# Neural-network predictions

## amorphous Si70B22Mg8 oxynitride with 52% N
ML-r2SCAN+rVV10 results
remark: a learned potential made the glass
ΔE_f: -1.83 eV atom⁻¹

## triclinic C38H20N4O2(001) surface (P-1), from the bulk band edges
ML-HSE06 results
valence band maximum below the vacuum level: 5.56 eV

## InP/Ga0.875Al0.125Sb heterostructure, strained to GaSb (001)
ML-HSE06 with spin–orbit coupling results
remark: this method failed a lab check
valence band offset of the first layer with respect to the second layer: -0.77 eV

## I4/mcm Ta2Si(101)/Pm-3m YPd3(100) stack
ML-r2SCAN+rVV10 results
remark: this method failed a lab check
work of separation per unit area: 4.11 J/m²

## rhombohedral Ba-Sc-Mo-Au compound Ba5Sc6Mo2Au (R3)
ML-r2SCAN results
Drude plasma frequency: 1.44 eV

## P-3m1 MgCl2(0001) on I41/amd TbPO4(100)
ML-r2SCAN+rVV10 with HSE06 band edges results
remark: 4f levels left out
valence band offset of the film with respect to the substrate: -0.28 eV

## VFe4MnGe2 (R-3m)
ML-r2SCAN results
remark: without LO-TO splitting
highest Γ-point phonon frequency: 298 cm-1

## rhombohedral tin gold sulfide Sn3Au2S3(0001) surface (R-3)
ML-r2SCAN results
valence band maximum below the vacuum level: 4.99 eV

## P2O5 (Fdd2), N on O's site
ML-HSE06 results
remark: further charges may be stable
transition level ε(0/-) measured from the VBM: 2.41 eV

## tetragonal Sc-Zn-Pt-Au compound Sc4ZnPtAu9 (I4)
ML-r2SCAN results
electron-phonon resistivity at 300 K: 18.0 μΩ·cm

## Sc5N3S2 (R-3m), (10-17) surface
ML-r2SCAN results
vacuum work function: 2.93 eV

## tetragonal Ca8Mg4Be2ZnS15 (P4mm), temperature: 300
ML-r2SCAN+rVV10 results
direction-averaged phonon thermal conductivity of the isotopically pure crystal at 300 K from the Boltzmann transport equation with r2SCAN: 3.06 W/m·K

## amorphous 46.9Y2O3·40SiO2·6.9Sc2O3·6.2TiO2
an ML model of a learned potential results
density: 4.37 g/cm^3

## tetragonal platinum zirconium germanide Pt5Zr2Ge8 (I4/m)
ML-r2SCAN results
E_form: -0.53 eV atom⁻¹

## La0.5Y0.5Al0.75Sc0.25O3/PbTi0.5Sn0.5O3 heterostructure, strained to PbZrO3 (001)
an ML model of a dielectric-dependent hybrid with spin–orbit coupling results
remark: this method failed a lab check
conduction band offset of the second layer with respect to the first layer: -2.30 eV

## monoclinic potassium sodium cerium oxide K2Na2CeO4 (C2/m)
ML-r2SCAN results
high-frequency relative permittivity: 3.21